Estimated by a model fitted to DFT

wurtzite GaN in P63mc, K on Ga's site next to Li on Ga's site by surrogate hybrid DFT (HSE06) (remark: shallow levels aren't counted) -> (2-/3-) defect level below the bottom of the conduction band 1.14 eV
monoclinic HfO2 in P2_1/c, complex of substitutional tantalum on the hafnium site and substitutional phosphorus on the oxygen site by surrogate hybrid DFT (HSE06) (remark: shallow levels aren't counted) -> (2+/0) defect level below the bottom of the conduction band 3.52 eV